ML-r²SCAN predicts that a single zirconium impurity atom in hexagonal Hf in P6<sub>3</sub>/mmc, no. 194 has a heat of solution ΔH<sub>sol</sub> from the pure element of 0.12 eV.

ML-r²SCAN predicts that a dilute Sb solute in Zr in Pm-3n has a heat of solution ΔH<sub>sol</sub> from the pure element of -1.78 eV.